- Ba8Sr2ZrRu3O22 [Imm2]: ML-r2SCAN CBM effective mass 8.8 m0
- Rh32Mg21Y4Ca7 [Pmm2]: ML-r2SCAN unscreened plasma frequency ω_p from the r²SCAN functional 3.89 eV
- Pt12Pd3Mo [P4/mmm]: ML-r2SCAN Drude plasma frequency 4.41 eV
- film of body-centered tetragonal indium(101) on cubic magnesium germanide (111): ML-r2SCAN+rVV10 with HSE06 band edges (remark: this method failed a lab check) Schottky barrier Φ_n 0.10 eV
- Sn2Ru2CaB [R-3m]: ML-r2SCAN Drude plasma frequency 3.49 eV
- Nb2VHfC3N [P2_1/m]: ML-r2SCAN G-modulus 195 GPa
- AgPH2S4 [P1]: ML-r2SCAN and HSE06 high-frequency dielectric constant 4.55
- YPt3 in contact with AlGaN2(000-1): ML-r2SCAN with HSE06 band edges (remark: this method failed a lab check) Schottky barrier Φ_n 2.40 eV
- C16H26N2O7 [P-4m2]: ML-r2SCAN CBM effective mass 8.8 m0
- Cu3VTe4 (copper vanadium telluride) [P-43m], vanadium interstitial: ML-r2SCAN+rVV10 with HSE06 band edges (remark: further charges may be stable) ε(0/−1) − E_v 0.81 eV
- a-ZrO2 covered by largely disordered Hf3Cr: ML-r2SCAN (remark: a learned potential made the glass; this method failed a lab check) Φ_m,eff 3.61 eV
- film of WC-type molybdenum phosphide (10-11) on cubic lanthanum nitride (100): ML-r2SCAN+rVV10 with HSE06 band edges (remark: this method failed a lab check) Schottky barrier Φ_n -0.49 eV
- amorphous La44Sr36Mg20 oxide: ML-HSE06 (remark: a learned potential made the glass) predicted electronic gap counting tail states 4.31 eV
- Pt(Ti) alloy at 650 K: ML-r2SCAN grain-boundary segregation free energy ΔG_seg 0.02 eV
- SnHgRb2S4 [I-42m]: ML-r2SCAN electronic part of the relative permittivity at the r²SCAN level 4.66
- CoTe3 [Im-3], (301) surface: ML-r2SCAN+rVV10 surface formation energy 0.56 J m-2
- NbMgLaCaO6 [Pc], (230) facet: ML-r2SCAN surface formation energy 1.36 J m-2
- TaAl2S6 [P-31m], (11-22) facet: ML-r2SCAN+D4 surface formation energy 0.18 J m-2
- SnFeCuNaS4 [C2/c], (100) facet: ML-r2SCAN ionisation energy 4.82 eV
- Ga0.09Ge0.14Te0.46Se0.31 glass: an ML model of a learned potential specific mass 4.97 g/cm3
- Sr0.6Si0.31La0.09O1.355 glass: an ML model of a learned potential specific mass 4.16 g/cm3
- defect chalcopyrite zinc indium telluride (100) on top of X1-La2SiO5(100): ML-r2SCAN+rVV10 with HSE06 band edges valence band discontinuity ΔE_v (positive if higher in the film) 0.78 eV
- Sr3C6O9N4 [R3m]: ML-r2SCAN predicted electronic band gap 4.00 eV
- a-Ti0.6Tb0.4O1.1N0.47/gallium nitride: ML-r2SCAN with hybrid band edges (remark: a learned potential made the glass; this method failed a lab check; 4f levels left out) conduction band offset (insulator relative to the semiconductor) 0.49 eV